# Output of a DFT surrogate for possibly hypothetical materials (not simulated directly)

At the ML-r²SCAN level, Sc8IrAl2 in #71 (remark: without LO-TO splitting) shows a top zone-centre optical mode of 303 1/cm.
At the ML-r²SCAN level, glassy Sn16.5Al14.7In5.5O63.3 (remark: a learned potential made the glass) shows a dielectric constant κ (static) of 12.7.
According to ML-r2SCAN+rVV10 with HSE06 band edges, Cu(001) on CaWO4(001) (scheelite structure) has an electron injection barrier of 1.06 eV.
According to ML-r²SCAN, LaThH4 in #141 has a ΔE_f of -0.68 eV atom⁻¹.
According to ML-r²SCAN, RbAgF4 in #140 has a conduction-band effective mass of 8.0 mₑ.
According to ML-r²SCAN, a V3Os/amorphous Al2O3 stack (remark: a learned potential made the glass) has a work per unit area to separate the interface without relaxation of 2.79 J/m2.
At the ML-r²SCAN level, K2AlBi3 (20-1) in #8 shows a specific surface energy of 0.22 J/m2.
According to ML-r²SCAN, V2ReGa in #225 has a bulk modulus K of 220 GPa.